ML estimates for materials that may not exist (not first-principles results).

ML-r²SCAN+U+rVV10 run on V₄NiSb₄O₁₃ [Cmcm] finished: volume = 12.6 A^3/atom
ML-r2SCAN run on GeCuV₂O₈ [P3̄m1] finished: C12 = 101 GPa
ML-r²SCAN+rVV10 and r²SCAN run on MgBeSe₂ [Cm] finished: mean energy of the longitudinal polar phonons = 51.8 meV
ML-r2SCAN run on Y₂AgCo₇ [P4mm] finished: C11 = 194 GPa
ML-r²SCAN+rVV10 run on Ca₂OSe [P2₁/c] finished: energy offset of the second conduction band from the first = 0.22 eV
ML-r2SCAN run on CaCo2Si4 [Immm] finished: shear-wave speed cs = 4.19 km/s
ML-r2SCAN run on YScGe6Ir [Pmn21] finished: interband ε2 at 1 eV = 34.9
ML-r2SCAN run on Ca₃ZnNb₂O₉ [P3̄m1], neutral vacancy on the O sublattice, in the oxygen-rich limit finished: total magnetic moment change ΔM = 0.00 Bohr magnetons
ML-r²SCAN+rVV10 run on pyrochlore La₂Zr₂O₇ (110) deposited on hexagonal BeO (101̄0) finished: shortest nearest-neighbour distance across the interface = 1.60 Å
ML-r2SCAN run on Rh3IrAl4 [P4/mmm] finished: VLT (10 nm film) = 33.0 %
ML-r2SCAN run on SrCd₂CuF₈ [P1̄], calculated at 300 K finished: κ_lat (c axis) = 1.43 W/(m·K)
ML-r²SCAN+rVV10 run on La₆As₅Se [C2/m] finished: VLT (10 nm film) = 45.7 %
ML-r2SCAN run on LaBr₂Cl [Cmcm] finished: r2SCAN band gap before spin-orbit correction = 3.59 eV
ML-r2SCAN run on Ga2Fe2Si2C [C2/m] finished: magnetization M = 0.000 Bohr magnetons per atom
ML-r²SCAN+D4 run on TmTe₃ [Cmcm] finished: density of states at the Fermi energy = 0.194 per eV per atom
ML-HSE06 run on Ag₂Sn₂P₂S₁₁(001) surface [Pnma], from the bulk band edges finished: conduction band minimum below the vacuum level = 4.46 eV